Machine-learning estimates, not calculations

Formula, Theory, Remark, Work of separation [J m-2]
P42/mnm IrO2(110) on P63/mmc Mg(0001), surrogate r2SCAN+rVV10, -, 3.5
cubic ScPt(110) grown on trigonal Co₂AlSi₂(0001), surrogate r2SCAN+rVV10, -, 3.2
rhombohedral NiS(10-11) grown on hexagonal WC(11-20), surrogate r2SCAN+rVV10, -, 3.3
Cu(001) deposited on matlockite-type LaOBr(001), surrogate r2SCAN+rVV10, this method failed a lab check: a work of adhesion's change between two substrates, 0.4
cubic SrCl₂(111) grown on rhombohedral RbLaS₂(0001), surrogate r2SCAN+rVV10, -, 0.1
hexagonal ZrNi₃(0001) grown on hexagonal BeO(0001)B, surrogate r2SCAN+rVV10, this method failed a lab check: work of separation, 2.1
cubic ScAs(100) grown on rhombohedral PdCoO₂(0001), surrogate r2SCAN+rVV10, -, 3.5
I41md NbAs(103) on Fm-3m Ir(111), surrogate r2SCAN+rVV10, -, 3.5
Fm-3m Ag(111) on Pbca ZnAs(100), surrogate r2SCAN+rVV10, this method failed a lab check: work of separation, 1.1
orthorhombic PdSi(111) grown on hexagonal Nb₂GaC(0001), surrogate r2SCAN+rVV10, -, 4.2
tetragonal ZrO₂(100) grown on orthorhombic Na₃AgO₂(001), surrogate r2SCAN+rVV10, -, 1.1
orthorhombic YSi(111) grown on cubic CdS(110), surrogate r2SCAN+rVV10, this method failed a lab check: work of separation, 1.2
cubic V₃Ge(110) grown on cubic HfIr₃(100), surrogate r2SCAN+rVV10, -, 6.5
Fm-3m NiSi2(111) on Fm-3m Ca(100), surrogate r2SCAN+rVV10, -, 2.3
Ibam Ba2ZnSb2(010) on I4/mcm Ba3SiO5(001), surrogate r2SCAN+rVV10, -, 0.9
K(110) deposited on rutile-type OsO₂(101), surrogate r2SCAN+rVV10, "this method has passed no lab check, and failed one on pairs that react", 1.2
orthorhombic NaMgF₃(010) grown on rhombohedral SmSI(0001), surrogate r2SCAN+rVV10, -, 0.2
P-6m2 ZrTe(10-11) on Fm-3m K2Pt(110), surrogate r2SCAN+rVV10, this method failed a lab check: work of separation, 1.6
Ibam Ba2ZnAs2(010) on P42/mnm MgH2(110), surrogate r2SCAN+rVV10, -, 0.5
hexagonal Ti₂GaC(10-10) grown on orthorhombic BaH₂(011), surrogate r2SCAN+rVV10, this method failed a lab check: work of separation, 1
tetragonal TiGa₃(001) grown on cubic YPtSb(110), surrogate r2SCAN+rVV10, this method failed a lab check: work of separation, 2.2
Cu(001) deposited on B-type pentoxide-type Ta₂O₅(100), surrogate r2SCAN+rVV10, this method failed a lab check: a work of adhesion's change between two substrates, 1
F-43m GaAs(100) on F-43m TiCoSb(110), surrogate r2SCAN+rVV10, -, 1.8
hexagonal WN(0001) grown on orthorhombic YGe₃(001), surrogate r2SCAN+rVV10, -, 3.9